A machine-learned model estimated all of the following values to approximate the stated functional; they are not calculations or measurements. Some random noise has been added.

With the estimated HSE06 functional, the binding energy (cost of moving the two defects far apart, all species neutral) for a complex of one vanadium atom in place of a host Cu atom and Ga occupying one Cu site at nearest-neighbour separation in cuprite Cu2O works out to 1.66 eV.
Entry for Au(001) on baddeleyite-type HfO2(111) with 9.2 Al atoms per square nanometre where the two meet (remark: this method failed a lab check: a work of adhesion's change between two substrates): estimated r2SCAN+rVV10 impurity-modified work of separation = about 1.4 J/m².
For Cu(111) bonded to rutile-type IrO2(101) with Cl at an areal density of 4.1 nm^-2 in between (remark: not checked against measurements), the estimated r2SCAN relaxed interfacial work of separation is 0.96 J/m2.
For a single N interstitial at the Ge(111) face beneath a layer of CoSi2 (remark: an idealized interface), the estimated r2SCAN segregation energy (negative when the best interface site is more stable than a site inside the semiconductor) is about -1.3 eV.
According to estimated r2SCAN, the segregation energy (dopant energy at the best interface site minus that inside the semiconductor) for interstitial Nb at the Si(111) face beneath a layer of NiGe (remark: an idealized interface) equals -1.96 eV.
The entry for Rh(111) on rutile-type OsO2(101) with 8.2 atoms/nm² of Cl trapped beneath the film (remark: not checked against measurements) records the estimated r2SCAN relaxed separation work (lower of the values for leaving the impurity on the film or on the substrate) as about 0.69 J/m2.
